Estimates for ideal, clean interfaces

{"compound": "film of P-3m1 Ag2BaS2(10-11) on P-3m1 CaMg2As2(10-11)", "method": "surrogate r2SCAN+rVV10", "work of separation W_sep [J m⁻²]": 1.16}
{"compound": "Cu(001) on Mo-ended Mo3Si(110) (A15 structure)", "method": "surrogate r2SCAN+rVV10", "remark": "this method has passed no lab check, and failed one on pairs that react", "work of separation W_sep [J m⁻²]": 3.93}
{"compound": "Pt(001) deposited on Na2O(111) (antifluorite structure)", "method": "surrogate r2SCAN+rVV10", "remark": "this method failed a lab check: a work of adhesion's change between two substrates", "work of separation W_sep [J m⁻²]": 0.84}
{"compound": "film of R32 Ni3Se2(01-12) on Cmc2_1 K2S3(100)", "method": "surrogate r2SCAN+rVV10", "remark": "this method failed a lab check: work of separation", "work of separation W_sep [J m⁻²]": 1.03}
{"compound": "film of Fm-3m Cu(100) on Im-3m Nb(110)", "method": "surrogate r2SCAN+rVV10", "work of separation W_sep [J m⁻²]": 3.67}
{"compound": "I4/mmm In(110) on R-3m RbTbSe2(10-11)", "method": "surrogate r2SCAN+rVV10", "remark": "this method failed a lab check: work of separation", "work of separation W_sep [J m⁻²]": 0.4}
{"compound": "I4/mmm In(110) on Pm-3m NbIr3(110)", "method": "surrogate r2SCAN+rVV10", "work of separation W_sep [J m⁻²]": 3.79}
{"compound": "Cmcm InBr(010) on P3121 GeO2(10-11)", "method": "surrogate r2SCAN+rVV10", "work of separation W_sep [J m⁻²]": 0.84}